These calculated values have been blurred a little, so none is exact

[approximate HSE06] polar orthorhombic HfO2, vacancy of O next to interstitial H (remark: the atom fills the vacancy): position of the +1/-1 level above the VBM = 4.87 eV